C2/m SrBi2O4(100) on P4/nmm CaHBr(001)
functional: ML-r2SCAN+rVV10 with HSE06 band edges
valence-band offset (SrBi2O4 minus CaHBr): 1.85 eV

InAs(100) covered by ThCu2P2(0001)
functional: ML-r2SCAN+rVV10 with HSE06 band edges
valence-band offset (ThCu2P2 minus InAs): 0.07 eV

cubic GeTe(111) covered by Rb2S(110)
functional: ML-r2SCAN+rVV10 with HSE06 band edges
valence-band offset (Rb2S minus GeTe): -1.86 eV

SiC(110) [F-43m] covered by Li2Se(111)
functional: ML-r2SCAN+rVV10 with HSE06 band edges
valence-band offset (Li2Se minus SiC): -0.21 eV